Neural-network predictions for known or invented materials (not simulated directly)

We ran ML-HSE06 on the (0001) surface of CaCd2As2 [P-3m1] (from the bulk band edges) and found that its ionization energy is 4.21 eV.
When the (1 3 2) silver oxalate surface [#44] (from the bulk band edges) is calculated with ML-HSE06, the ionization energy is 6.71 eV.
When the (0 0 1) strontium peroxide surface [#71] (from the bulk band edges) is calculated with ML-r2SCAN, the ionization energy is 4.72 eV.
We ran ML-HSE06 on the (1 0 1) KIn2O3 surface [#139] (from the bulk band edges) and found that its ionization energy is 4.11 eV.